formula & method & remark & E_c − E_F at the interface [eV] \\
\hline
Pm-3n Mo3Si(100) on Pmc21 AlInN2(100) [wurtzite (11-20)] & ML-r2SCAN+rVV10 with HSE06 band edges & this method failed a lab check & 0.4 \\
hexagonal tungsten mononitride (10-12) contact on orthorhombic LaAsTe(001) & ML-r2SCAN+rVV10 with HSE06 band edges & this method failed a lab check & 0.0 \\
cubic lutetium monosulfide (100) contact on cubic lead sulfide (100) & ML-r2SCAN+rVV10 with HSE06 band edges & this method failed a lab check & -0.7 \\
cubic LiZn(100) contact on rhombohedral KErS2(10-14), lattice match 2 & ML-r2SCAN+rVV10 with HSE06 band edges & this method failed a lab check; 4f levels left out & 0.5 \\
cubic Co2FeAl(100) contact on tetragonal lanthanum oxyfluoride (001) & ML-r2SCAN+rVV10 with HSE06 band edges & this method failed a lab check & 2.9 \\
cubic niobium(110) contact on rhombohedral RbPrSe2(10-14) & ML-r2SCAN+rVV10 with HSE06 band edges & this method failed a lab check; 4f levels left out & 0.3 \\
Fm-3m Au(100) on P-4m2 AlInP2(112) [zincblende (110)] & ML-r2SCAN+rVV10 with HSE06 band edges & this method failed a lab check & 1.1 \\
orthorhombic scandium digermanide (021) contact on orthorhombic BaB2Se6(001) & ML-r2SCAN+rVV10 with HSE06 band edges & this method failed a lab check & 1.2 \\